Machine-learning estimates for known or invented materials (not calculations).

ML-RPBE gives hexagonal Ni$_{2}$SiTi(0001) surface (P6$_{3}$/mmc, no. 194) a hydrogen adsorption energy calculated with the RPBE functional of -0.70 eV. ML-RPBE gives cubic Ag$_{3}$Mn(1 1 1) surface (Pm$\bar{3}$m, no. 221) a RPBE E$_{ad}$(HCOO) of -1.10 eV. ML-BEEF-vdW, on RPBE's structures gives cubic FLi$_{3}$(1 1 1) surface (Pm$\bar{3}$m, no. 221) a BEEF-vdW adsorption energy of OH of -1.89 eV. an ML model of the study of adsorption in HSE06 (starting from r2SCAN's structures) gives monoclinic Au$_{2}$O$_{5}$Zn$_{2}$(1 1 1) surface (Cc, no. 9) an E$_{ads}$(F) from HSE06 of 0.81 eV. ML-RPBE predicts that monoclinic Au$_{2}$CaSn$_{3}$(1 1 $\bar{3}$) surface (C2/m, no. 12) has a nitrogen adsorption energy calculated with the RPBE functional of 0.83 eV. ML-RPBE predicts that the (011) surface of ThNi5Si3 (Pnma) has a hydrogen adsorption energy calculated with the RPBE functional of -0.53 eV. ML-r²SCAN predicts that rhombohedral Ru$_{4}$SiV$_{3}$(01$\bar{1}$2) surface (R$\bar{3}$m, no. 166) has a meta-GGA (r2SCAN) adsorption energy for *H of -0.92 eV. ML-RPBE gives the (110) surface of Mg2As2O7 (C2/m) a hydrogen adsorption energy calculated with the RPBE functional of 0.76 eV. ML-RPBE gives orthorhombic FePtRuTa(0 0 1) surface (Pmmm, no. 47) a nitrogen adsorption energy calculated with the RPBE functional of -1.02 eV. ML-r²SCAN predicts that monoclinic AgMnPd$_{4}$(2 0 $\bar{1}$) surface (C2/m, no. 12) has an E$_{ads}$ of COOH (r2SCAN) of -1.09 eV. an ML model of the study of adsorption in HSE06+D4 (starting from r2SCAN's structures) predicts that orthorhombic AlGeMn$_{14}$(1 1 0) surface (Cmmm, no. 65) has a HSE06+D4 adsorption energy of oxygen of -1.49 eV. ML-r²SCAN gives monoclinic N$_{3}$Ti$_{3}$Zr(0 1 0) surface (Cm, no. 8) a meta-GGA (r2SCAN) adsorption energy for *H of -0.96 eV. an ML model of the study of adsorption in HSE06+D4 (starting from r2SCAN's structures) predicts that trigonal FeGa$_{3}$Lu$_{2}$(01$\bar{1}$1) surface (P$\bar{3}$m1, no. 164) has a HSE06+D4 adsorption energy of hydrogen of -0.83 eV. an ML model of the study of adsorption in HSE06+D4 (starting from r2SCAN's structures) predicts that the (212) surface of intermetallic AgPd5Be2 (P4/mmm, tetragonal) has an E$_{ads}$ of CO (HSE06+D4) of -1.87 eV. an ML model of the study of adsorption in HSE06 (starting from r2SCAN's structures) gives tetragonal MnSi$_{3}$(1 0 1) surface (I4/mmm, no. 139) an E$_{ads}$(H) from HSE06 of -0.49 eV. ML-r²SCAN gives the (111) surface of Sc2InSe (Pnma) a meta-GGA (r2SCAN) adsorption energy for *S of -3.03 eV.